Machine-learning estimates, not calculations

We ran ML-r²SCAN+rVV10 on PdSi(101) with a NbRu(110) overlayer and found that its work of separation is 3.8 J/m². We ran ML-r²SCAN+rVV10 on TaIr3(111) with a Pd2Si(0001) overlayer and found that its work of separation is 4 J/m². When CaNb2O4(011) with a CoAl(110) overlayer is calculated with ML-r²SCAN+rVV10 (remark: this method failed a lab check: work of separation), the work of separation is 2 J/m². When hexagonal BN(0001) with a ZnGeAs2(110) overlayer is calculated with ML-r²SCAN+rVV10, the work of separation is 0.3 J/m². We ran ML-r²SCAN+rVV10 on ZnF2(100) with a Mo5Si3(100) overlayer (remark: this method failed a lab check: work of separation) and found that its work of separation is 1.1 J/m². When Fm-3m Rb2Te(110) on Pnma SrSnO3(001) is calculated with ML-r²SCAN+rVV10, the work of separation is 0.8 J/m². We ran ML-r²SCAN+rVV10 on In2Si2O7(010) with a Pd2Si(10-10) overlayer (remark: this method failed a lab check: work of separation) and found that its work of separation is 2 J/m². When Pm-3m PrMg(110) on P21/c MoO2(10-1) is calculated with ML-r²SCAN+rVV10, the work of separation is 3 J/m². We ran ML-r²SCAN+rVV10 on Cu2CdSiTe4(001) with a NaBr(100) overlayer and found that its work of separation is 0.3 J/m². When MgS(100) with a FePt(001) overlayer is calculated with ML-r²SCAN+rVV10 (remark: this method failed a lab check: work of separation), the work of separation is 1.4 J/m². When Ca2Sn(100) with a SmRh(100) overlayer is calculated with ML-r²SCAN+rVV10 (remark: this method failed a lab check: work of separation), the work of separation is 2.2 J/m². We ran ML-r²SCAN+rVV10 on Co2Si(100) with a Mo3Ge(110) overlayer and found that its work of separation is 5.2 J/m².